Note: every value here is a machine-learned estimate of the named method's result; none was calculated or measured. Some random noise has been added.

ML-predicted r2SCAN energy of segregation (dopant at the optimal interface site minus dopant in the semiconductor) for Sb (arsenic type) on Si (100) with substitutional Sb on the Si site at the interface (remark: an idealized interface): -0.5 eV.
Within the ML-predicted r2SCAN approximation, the interfacial segregation energy for the C_Si substitutional defect at the Tl/SiGe (100) interface (remark: an idealized interface) takes the value 0.3 eV.
For reference, the ML-predicted r2SCAN segregation energy (dopant energy at the best interface site minus that inside the semiconductor) for a single Ru interstitial at the buried interface of HfGe-covered Si (100) (remark: an idealized interface) is -1.5 eV.
Result for the Ta_i defect at the boundary between Si (110) and a film of CaGe (CrB type) (remark: an idealized interface), ML-predicted r2SCAN level, solute segregation energy (energy with the dopant at its preferred interface site less that with it in the semiconductor): -1.1 eV.
The short answer is that the ML-predicted r2SCAN bulk-to-interface transfer energy (dopant energy at the best interface site minus that in the semiconductor) for an interstitial Zn atom at the interface of Si (100) with an overlayer of ScAs (rock salt) (remark: an idealized interface) is -1.04 eV.
